Approximate values from a learned model for real and hypothetical materials (not simulated directly).

We ran ML-BEEF-vdW, on RPBE's structures on monoclinic Dy₂Rh₃Al(201̄) surface in #8 and found that its H adsorption energy (BEEF-vdW) is -0.6 eV.
We ran ML-HSE06 + SOC on In0.25Ga0.75As/In0.125Al0.875P on Ge0.96875Sn0.03125(110) (remark: this method failed a lab check) and found that its barrier height for holes going from In₀.₂₅Ga₀.₇₅As to In₀.₁₂₅Al₀.₈₇₅P is 0.9 eV.